Ga3IrLa3Ge2 (P-62m, #189) by ML-r2SCAN => formation energy per atom -0.8 eV atom⁻¹